Surrogate-model predictions

orthorhombic cobalt digermanide (110) on body-centered cubic sodium(110) was studied in surrogate r²SCAN+rVV10, where its separation work equals 1.4 J m-2.
Within surrogate r²SCAN+rVV10, Re(0001) on KCl(110) (rock salt structure) (remark: this method failed a lab check: a work of adhesion's change between two substrates) is found to have an ideal work of separation (W_sep) of 0.5 J m-2.
pyrite copper disulfide (100) on α-W(110) was studied in surrogate r²SCAN+rVV10, where its separation work equals 3.4 J m-2.
Within surrogate r²SCAN+rVV10, trigonal silver subfluoride (10-10) on cubic lanthanum antimonide (100) is found to have a separation work of 1.6 J m-2.
Within surrogate r²SCAN+rVV10, D03 triiron silicide (111) on trigonal Co2AlSi2(01-11) is found to have a separation work of 3.9 J m-2.
Within surrogate r²SCAN+rVV10, pyrochlore gadolinium stannate (110) on tetragonal lanthanum oxyfluoride (100) is found to have a separation work of 0.9 J m-2.
R-3m Ti8C5(01-12) on Fd-3m ZnGa2O4(100) was studied in surrogate r²SCAN+rVV10 (remark: this method failed a lab check: work of separation), where its separation work equals 3.6 J m-2.
Within surrogate r²SCAN+rVV10, hexagonal tungsten mononitride (10-10) on fcc copper(100) is found to have a separation work of 2 J m-2.
monoclinic Co2Al9(001) on cubic indium phosphide (110) was studied in surrogate r²SCAN+rVV10 (remark: this method failed a lab check: work of separation), where its separation work equals 1.6 J m-2.
titanium disilicide (111) (Fddd) on tetragonal dititanium nitride (210) was studied in surrogate r²SCAN+rVV10, where its separation work equals 3.4 J m-2.
Within surrogate r²SCAN+rVV10, Fm-3m Al(110) on Ibam Ba2ZnSb2(010) (remark: this method failed a lab check: work of separation) is found to have a separation work of 0.8 J m-2.
tetragonal Nb21S8(110) on monoclinic zinc pyrovanadate (110) was studied in surrogate r²SCAN+rVV10 (remark: this method failed a lab check: work of separation), where its separation work equals 3 J m-2.